Formula & Method & Contact potential [eV] \\
\hline
hexagonal Hf3Al3C5(0001)/cubic titanium carbide (100) stack & ML-r²SCAN+rVV10 & -1.54 \\
rhombohedral nickel(II) sulfide (11-20)/rock-salt neodymium monotelluride (100) stack & ML-r²SCAN+rVV10 & 2.64 \\
monoclinic CuAl(001)/rock-salt lanthanum bismuthide (100) stack & ML-r²SCAN+rVV10 & 0.60 \\
orthorhombic scandium monosilicide (111)/cubic yttrium phosphide (100) stack & ML-r²SCAN+rVV10 & 0.11 \\
cubic dysprosium dihydride (111)/β-W(100) stack & ML-r²SCAN+rVV10 & -2.18 \\
tetragonal Hf3Te2(001)/Heusler Co2FeGa(100) stack & ML-r²SCAN+rVV10 & -0.15 \\
MAX-phase Ti2AlN(0001)/tetragonal pentaniobium trisilicide (110) stack, fit 2 & ML-r²SCAN+rVV10 & 0.73 \\
orthorhombic scandium monosilicide (111)/fcc copper(100) stack, fit 2 & ML-r²SCAN+rVV10 & -0.50 \\